# ML estimates (not calculations)

When Re(0001) on MgCO3(10−14) (calcite structure) is calculated with ML-r2SCAN+rVV10 with HSE06 band edges, the electron barrier is 2.61 eV.
We ran ML-r2SCAN+rVV10 with HSE06 band edges on silver(001) deposited on barium tungstate (101) (scheelite structure) and found that its electron barrier is 2.66 eV.
When titanium(0001) deposited on lanthanum oxyorthosilicate (100) (X1 oxyorthosilicate structure) is calculated with ML-r2SCAN+rVV10 with HSE06 band edges, the electron barrier is 1.52 eV.
When Zn(0001) on CaF2(111) (fluorite structure) is calculated with ML-r2SCAN+rVV10 with HSE06 band edges, the electron barrier is 3.68 eV.
We ran ML-r2SCAN+rVV10 with HSE06 band edges on tungsten(110) deposited on Sn-terminated calcium stannate (010) (orthorhombic perovskite structure) and found that its electron barrier is 0.81 eV.
We ran ML-r2SCAN+rVV10 with HSE06 band edges on potassium(110) deposited on alumina(01−12) (corundum structure) and found that its electron barrier is 2.75 eV.
When copper(001) deposited on lead fluoride (111) (fluorite structure) is calculated with ML-r2SCAN+rVV10 with HSE06 band edges, the electron barrier is 2.16 eV.
We ran ML-r2SCAN+rVV10 with HSE06 band edges on gold(111) deposited on lanthanum oxybromide (001) (matlockite structure) and found that its electron barrier is 2.13 eV.
When Cu3Au(111) on Hf-ended SrHfO3(010) (orthorhombic perovskite structure) is calculated with ML-r2SCAN+rVV10 with HSE06 band edges, the electron barrier is 2.70 eV.
When potassium(110) deposited on hafnium oxide (100) (polar orthorhombic hafnia structure) is calculated with ML-r2SCAN+rVV10 with HSE06 band edges, the electron barrier is 1.02 eV.
When nickel monoaluminide (110) deposited on lead(II) oxide (001) (litharge structure) is calculated with ML-r2SCAN+rVV10 with HSE06 band edges, the electron barrier is 0.83 eV.
When tin(100) deposited on zirconia(101) (tetragonal zirconia structure) is calculated with ML-r2SCAN+rVV10 with HSE06 band edges, the electron barrier is 1.46 eV.
We ran ML-r2SCAN+rVV10 with HSE06 band edges on rhenium(0001) deposited on calcium oxide (001) (rock salt structure) and found that its electron barrier is 2.47 eV.
We ran ML-r2SCAN+rVV10 with HSE06 band edges on hafnium(0001) deposited on K-terminated potassium magnesium fluoride (001) (cubic perovskite structure) and found that its electron barrier is 2.93 eV.
When tin(100) deposited on hafnium silicate (100) (zircon structure) is calculated with ML-r2SCAN+rVV10 with HSE06 band edges, the electron barrier is 2.50 eV.
We ran ML-r2SCAN+rVV10 with HSE06 band edges on Cu(111) on BeO(10−10) (wurtzite structure) and found that its electron barrier is 5.34 eV.
We ran ML-r2SCAN+rVV10 with HSE06 band edges on cobalt(0001) deposited on magnesium silicon nitride (100) (β-NaFeO2 structure) and found that its electron barrier is 3.14 eV.
We ran ML-r2SCAN+rVV10 with HSE06 band edges on osmium(0001) deposited on TiO2-terminated strontium titanate (001) (cubic perovskite structure) and found that its electron barrier is 0.44 eV.
When palladium(001) deposited on lithium tantalate (11−20) (lithium niobate structure) is calculated with ML-r2SCAN+rVV10 with HSE06 band edges, the electron barrier is 1.93 eV.
When osmium(0001) deposited on Mg-terminated potassium magnesium fluoride (001) (cubic perovskite structure) is calculated with ML-r2SCAN+rVV10 with HSE06 band edges, the electron barrier is 5.12 eV.
When barium(110) deposited on ceria(111) (fluorite structure) is calculated with ML-r2SCAN+rVV10 with HSE06 band edges, the electron barrier is 0.65 eV.
We ran ML-r2SCAN+rVV10 with HSE06 band edges on aluminum(111) deposited on zirconia(110) (polar orthorhombic hafnia structure) and found that its electron barrier is 1.32 eV.
When Fe(110) on LaAlO3(10−14) (rhombohedral perovskite structure) is calculated with ML-r2SCAN+rVV10 with HSE06 band edges, the electron barrier is 1.34 eV.
When Tl(0001) on CaO(001) (rock salt structure) is calculated with ML-r2SCAN+rVV10 with HSE06 band edges, the electron barrier is 2.72 eV.